Estimated by a model fitted to DFT

{"compound": "α-Al2O3", "system": "substitutional Cu on the Al site adjacent to the F_O substitutional defect", "method": "ML-HSE06", "charge-conserving binding energy for Cu_Al(-2) + F_O(+1) → Cu_Al–F_O(-1) [eV]": 1.6}
{"compound": "wurtzite AlN", "system": "single H interstitial and P on the N sublattice on neighbouring sites", "method": "surrogate HSE06", "complex binding energy with E_F at the valence band's top [eV]": -0.71}
{"compound": "baddeleyite-type HfO2", "system": "substitutional Y on the Hf site with Mo occupying one Hf site as its nearest neighbour", "method": "ML-predicted HSE06", "remark": "shallow levels aren't counted", "energy of the -1/-2 transition above the valence band top [eV]": 4.82}
{"compound": "3C-SiC", "system": "As_Si-Mn_Si complex", "method": "ML-predicted HSE06", "binding energy (positive if they attract) (between neutral defects) [eV]": 1.19}
{"compound": "HfSiO4", "space_group": "I41/amd", "system": "Mg_Si-Zn_Hf complex", "method": "ML-estimated HSE06", "remark": "shallow levels aren't counted", "-1/-2 charge-state transition energy above the VBM [eV]": 1.54}
{"compound": "bixbyite Y2O3", "system": "Cl_O–V_O pair in the +1 charge state", "method": "ML-estimated r2SCAN", "rate-limiting migration barrier [eV]": 2.51}
{"compound": "InGaZnO4", "space_group": "P2/m", "system": "B in place of one In atom paired with interstitial Fe, an ordered alloy", "method": "ML-estimated HSE06", "binding energy for B_In(0) + Fe_i(0) → B_In–Fe_i(0) [eV]": 1.01}
{"compound": "wurtzite BeO", "space_group": "P63mc", "system": "substitutional N on the O sublattice next to a N atom at an interstitial site", "method": "surrogate HSE06", "neutral-state association energy [eV]": 3.03}